{"formula": "non-crystalline 76.5ZnO–12.3In2O3–11.1Ga2O3 (mol%)", "xc": "ML-r2SCAN with HSE06's shift", "remark": "a learned potential made the glass; this method failed a lab check", "n at 633 nm": 2.061}
{"formula": "non-crystalline 74ZnO–23HfO2–3SnO2 (mol%)", "xc": "ML-r2SCAN with HSE06's shift", "remark": "a learned potential made the glass; this method failed a lab check", "n at 633 nm": 2.027}
{"formula": "non-crystalline Co54N23C6H17 (mass density 3.013 g cm⁻³)", "xc": "ML-r2SCAN with HSE06's shift", "remark": "a learned potential made the glass; this method failed a lab check", "n at 633 nm": 2.73}
{"formula": "non-crystalline 47SiO2–45CaO–8ZrO2 (mol%)", "xc": "ML-r2SCAN with HSE06's shift", "remark": "a learned potential made the glass; this method failed a lab check", "n at 633 nm": 1.681}